Estimates, from a fitted model

Table. ML-estimated band gap energy [eV].
Cu2ZnSn0.27Si0.73S4: 2.40
CuCdGaTe3: 1.33
Mg0.8Mn0.2GeN2: 3.24
BaPd(ClO3)4: 2.71
Ca3OSb2: 0.69
P0.98As1.02O3: 4.55
GaSe0.94S0.06: 2.12
Eu2AlAgSe4: 1.98
Cs3PSe4: 2.68
Cd2As3Cl0.25F0.75: 1.48
CsZr0.4W1.6O6: 3.52
Cs2WO0.5Cl5.5: 1.26
Na2H11Ru5F3: 2.54
In1.5Al1.5As2P: 1.88
KSmW2O8: 4.30
LiCuBr3: 2.02
Sr2Co(HSeO3)2(SeO3)2: 3.43
SrAg2SnS4: 1.59
MnPdO4: 0.84
RbNaSO4: 7.31
CsZr0.3W1.7O6: 3.45
Ba2Pt0.92Al0.08ZrO6: 2.53
La3.3Pr0.7NS3Cl3: 3.31
NaV2SiS10: 1.43
K2AgIBr2: 3.42
Cs2NaIBr2: 5.69
SrCaSF: 2.70
Rb2ZrCl3.8I0.2Br2: 3.42
ScAgSnTe4: 0.29
GaKTe2: 1.65
Ga4SiSn4: 0.64
Sr3Nd2Mn3O12: 1.64